| formula | theory | band offset VBM(film) − VBM(substrate) [eV] |
|---|---|---|
| LiI(100)/CuCrO$_{2}$(1$\bar{1}$02) heterojunction | ML-r2SCAN+rVV10 with HSE06 band edges | -0.3 |
| Pnma CaZrO3(001) on P3221 SiO2(10-11), fit 2 | ML-r2SCAN+rVV10 with HSE06 band edges | 1.2 |
| P42/mnm MgSb2O6(100) on I41/amd Mg2NF(101) | ML-r2SCAN+rVV10 with HSE06 band edges | -2.2 |
| InP(110)/InGaZnO$_{4}$(11$\bar{2}$0) heterojunction | ML-r2SCAN+rVV10 with HSE06 band edges | 1.9 |
| CsO(011)/Cu$_{2}$CdSnS$_{4}$(001) heterojunction | ML-r2SCAN+rVV10 with HSE06 band edges | 0.4 |
| P63/mmc SrAgP(10-12) on Pmn21 Cu3AsS4(010) | ML-r2SCAN+rVV10 with HSE06 band edges | 0.6 |
| TeO$_{3}$(01$\bar{1}$2)/ZnSnAs$_{2}$(110) heterojunction | ML-r2SCAN+rVV10 with HSE06 band edges | -2.7 |
| P-43m Cu3TaSe4(110) on R-3 MgPdF6(0001) | ML-r2SCAN+rVV10 with HSE06 band edges | 3.2 |